Approximate values from a learned model

When a-Ge16Te7Se77 is calculated with ML-r2SCAN+D3 (remark: a learned potential made the glass), the formation energy is 0.0 eV/atom.